Approximate values: calculated results with some random noise added.

Modelling Ca on Ge(001) with approximate r2SCAN with HSE06 band edges, one finds that the n-type Schottky barrier is about 0.56 eV.
Modelling HfPd3 on top of ZnO(000-1) (remark: this method failed its lab check) with approximate r2SCAN with HSE06 band edges, one finds that the n-type Schottky barrier is 1.18 eV.
The predicted n-type Schottky barrier for monolayer MoTe2 on Mo(110) (remark: this method failed a lab check: a barrier's change between two contacts, against spectra), using approximate r2SCAN+rVV10 with HSE06 band edges, is about 0.58 eV.
What does approximate r2SCAN with hybrid band edges give for the electron injection barrier of the Si/amorphous Be0.5Lu0.5O0.76N0.33 interface (remark: a learned potential made the glass; this method failed its lab check)? 2.0 eV.
The approximate r2SCAN+rVV10 with HSE06 band edges n-type Schottky barrier for PtTe2(0001) deposited on MgAl2C2(0001) (remark: this method failed a lab check: a barrier's change between two metals on one substrate) is about 2.15 eV.
The approximate r2SCAN+rVV10 with HSE06 band edges data give the n-type Schottky barrier for Zr2InN(0001) deposited on GdScO3(110) (remark: this method failed a lab check: a barrier's change between two metals on one substrate; 4f levels left out) as about 1.7 eV.
[approximate r2SCAN+rVV10 with HSE06 band edges] The n-type Schottky barrier for Pt(001)/Zr-terminated SrZrO3(101) is about 2.8 eV.
What does approximate r2SCAN+rVV10 with HSE06 band edges give for the n-type Schottky barrier of Ag(001)/baddeleyite-structured HfO2(−111)? about 1.78 eV.
The table lists the approximate r2SCAN with HSE06 band edges n-type Schottky barrier for Er3Si5 on top of Cd2SeTe(110) (remark: this method failed a lab check: a barrier's change between two contacts on one III–V crystal; this method failed a lab check: a barrier's change between two nitrides or other such compounds on Si or Ge; 4f levels left out) as about 0.15 eV.
The short answer is that the approximate r2SCAN+rVV10 with HSE06 band edges n-type Schottky barrier for MgAg(111) deposited on NaYS2(0001) (remark: this method failed a lab check: a barrier's change between two metals on one substrate) is about 0.74 eV.
